{"formula": "P63/mmc vanadium aluminum carbide (0001)/Pnma SrCaGe(100)", "xc": "ML-r2SCAN+rVV10 with HSE06 band edges", "remark": "this method failed a lab check", "Schottky barrier to the conduction band [eV]": 0.32}
{"formula": "Fm-3m iridium(111)/P-4m2 Si3Ge(210) [diamond structure (310)]", "xc": "ML-r2SCAN+rVV10 with HSE06 band edges", "remark": "this method failed a lab check", "Schottky barrier to the conduction band [eV]": 0.47}
{"formula": "P4/mmm TaRu(101) on Pnma SrZrO3(001)", "xc": "ML-r2SCAN+rVV10 with HSE06 band edges", "remark": "this method failed a lab check", "Schottky barrier to the conduction band [eV]": 0.84}
{"formula": "P6/mmm LaGa2(10-11)/R-3c alumina(01-12)", "xc": "ML-r2SCAN+rVV10 with HSE06 band edges", "remark": "this method failed a lab check", "Schottky barrier to the conduction band [eV]": 3.40}
{"formula": "I4/mmm Gd2BiO2(001)/Fm-3m strontium sulfide (100)", "xc": "ML-r2SCAN+rVV10 with HSE06 band edges", "remark": "this method failed a lab check; 4f levels left out", "Schottky barrier to the conduction band [eV]": 0.32}
{"formula": "P4132 Mo3Al2C(100)/F-43m zinc telluride (100), lattice match 2", "xc": "ML-r2SCAN+rVV10 with HSE06 band edges", "remark": "this method failed a lab check", "Schottky barrier to the conduction band [eV]": 1.31}
{"formula": "P63/mmc nickel arsenide (10-10)/Pmc21 AlGaN2(010) [wurtzite (10-10)]", "xc": "ML-r2SCAN+rVV10 with HSE06 band edges", "remark": "this method failed a lab check", "Schottky barrier to the conduction band [eV]": 1.93}
{"formula": "Im-3m Fe(100) on I41/amd Mg2NF(001)", "xc": "ML-r2SCAN+rVV10 with HSE06 band edges", "remark": "this method failed a lab check", "Schottky barrier to the conduction band [eV]": 1.00}
{"formula": "P6422 TaSi2(10-10) on Pna21 ZnSiN2(100)", "xc": "ML-r2SCAN+rVV10 with HSE06 band edges", "remark": "this method failed a lab check", "Schottky barrier to the conduction band [eV]": 2.18}
{"formula": "Fm-3m zirconium nitride (100)/I-42d copper gallium sulfide (101)", "xc": "ML-r2SCAN+rVV10 with HSE06 band edges", "remark": "this method failed a lab check", "Schottky barrier to the conduction band [eV]": 0.89}
{"formula": "P-421c Pd4S(100) on Pnma Ca2Si(100)", "xc": "ML-r2SCAN+rVV10 with HSE06 band edges", "remark": "this method failed a lab check", "Schottky barrier to the conduction band [eV]": 0.48}
{"formula": "P63/mmc Ti3Al(0001) on R3m GeTe(11-20)", "xc": "ML-r2SCAN+rVV10 with HSE06 band edges", "remark": "this method failed a lab check", "Schottky barrier to the conduction band [eV]": 0.44}
{"formula": "Pm-3m NbIr3(111) on R-3m Ba3P2O8(0001), fit 2", "xc": "ML-r2SCAN+rVV10 with HSE06 band edges", "remark": "this method failed a lab check", "Schottky barrier to the conduction band [eV]": 3.39}
{"formula": "Fm-3m copper(111)/P4/nmm Bi2OS2(001)", "xc": "ML-r2SCAN+rVV10 with HSE06 band edges", "remark": "this method failed a lab check", "Schottky barrier to the conduction band [eV]": -0.44}
{"formula": "P-3m1 ZrTe2(0001) on Fm-3m SrS(100)", "xc": "ML-r2SCAN+rVV10 with HSE06 band edges", "remark": "this method failed a lab check", "Schottky barrier to the conduction band [eV]": 2.82}
{"formula": "P63/mmc ruthenium(10-10)/P4/nmm BaZrN2(001)", "xc": "ML-r2SCAN+rVV10 with HSE06 band edges", "remark": "this method failed a lab check", "Schottky barrier to the conduction band [eV]": 0.20}
{"formula": "C2/c Cu6Sn5(110)/Fdd2 Ba3P4(100)", "xc": "ML-r2SCAN+rVV10 with HSE06 band edges", "remark": "this method failed a lab check", "Schottky barrier to the conduction band [eV]": 0.34}
{"formula": "Fm-3m aluminum(110)/R-3m thallium bismuth telluride (0001)", "xc": "ML-r2SCAN+rVV10 with HSE06 band edges", "remark": "this method failed a lab check", "Schottky barrier to the conduction band [eV]": -0.43}
{"formula": "Pm-3m YZn(111)/R-3c gallium fluoride (01-12)", "xc": "ML-r2SCAN+rVV10 with HSE06 band edges", "remark": "this method failed a lab check", "Schottky barrier to the conduction band [eV]": 0.66}
{"formula": "Pnma hafnium monosilicide (210)/Immm Sr2PdO3(001), lattice match 2", "xc": "ML-r2SCAN+rVV10 with HSE06 band edges", "remark": "this method failed a lab check", "Schottky barrier to the conduction band [eV]": 0.46}
{"formula": "C2/m Ni3Sn4(100)/Fd-3m carbon(111)", "xc": "ML-r2SCAN+rVV10 with HSE06 band edges", "remark": "this method failed a lab check", "Schottky barrier to the conduction band [eV]": 4.25}
{"formula": "R-3m LiPb(01-12)/P4bm Ba2TiSi2O8(100)", "xc": "ML-r2SCAN+rVV10 with HSE06 band edges", "remark": "this method failed a lab check", "Schottky barrier to the conduction band [eV]": 0.85}
{"formula": "P4/mmm titanium aluminide (101)/R-3c tellurium trioxide (01-12)", "xc": "ML-r2SCAN+rVV10 with HSE06 band edges", "remark": "this method failed a lab check", "Schottky barrier to the conduction band [eV]": -0.20}
{"formula": "C2/m TaSb2(10-1) on P4/nmm CaHCl(001)", "xc": "ML-r2SCAN+rVV10 with HSE06 band edges", "remark": "this method failed a lab check", "Schottky barrier to the conduction band [eV]": 2.72}
{"formula": "Fm-3m HfN(100) on Im-3 IrSb3(110), fit 2", "xc": "ML-r2SCAN+rVV10 with HSE06 band edges", "remark": "this method failed a lab check", "Schottky barrier to the conduction band [eV]": 0.90}
{"formula": "I4/mmm zirconium dihydride (101)/R-3m cadmium cyanamide (01-12)", "xc": "ML-r2SCAN+rVV10 with HSE06 band edges", "remark": "this method failed a lab check", "Schottky barrier to the conduction band [eV]": 1.58}
{"formula": "Fd-3m dititanium carbide (110)/I4mm BST50(110) [perovskite (100)]", "xc": "ML-r2SCAN+rVV10 with HSE06 band edges", "remark": "this method failed a lab check", "Schottky barrier to the conduction band [eV]": 0.17}
{"formula": "P63/mmc lanthanum(0001)/Fm-3m barium oxide (100)", "xc": "ML-r2SCAN+rVV10 with HSE06 band edges", "remark": "this method failed a lab check", "Schottky barrier to the conduction band [eV]": 0.01}
{"formula": "P63/mmc zirconium(0001)/I-42d silver indium selenide (101)", "xc": "ML-r2SCAN+rVV10 with HSE06 band edges", "remark": "this method failed a lab check", "Schottky barrier to the conduction band [eV]": -0.13}
{"formula": "Fm-3m ThGe(100)/Cmcm indium vanadate (001)", "xc": "ML-r2SCAN+rVV10 with HSE06 band edges", "remark": "this method failed a lab check", "Schottky barrier to the conduction band [eV]": 0.96}
{"formula": "Pm-3m HoHg(110) on I-42d CuInTe2(110), fit 3", "xc": "ML-r2SCAN+rVV10 with HSE06 band edges", "remark": "this method failed a lab check; 4f levels left out", "Schottky barrier to the conduction band [eV]": 0.16}
{"formula": "Fm-3m TaC(100) on C2/m Al2O3(100)", "xc": "ML-r2SCAN+rVV10 with HSE06 band edges", "remark": "this method failed a lab check", "Schottky barrier to the conduction band [eV]": 1.91}